ML-BEEF-vdW, on RPBE's structures predicts that the Pd3W4Ge (001) surface (No. 25) has an adsorption energy of S by BEEF-vdW of -1.35 eV. ML-r²SCAN predicts that BAgIn (No. 63) has a plasma frequency of 5.99 eV. ML-r2SCAN+rVV10 predicts that SnSr2S4 (No. 14) (temperature: 300) has a mean lattice thermal conductivity with one isotope of each element at 300 K by the Boltzmann equation in r2SCAN of 0.73 W/(m K). ML-r²SCAN gives La in Ag at 800 K a free energy of segregation to grain boundaries of -0.89 eV.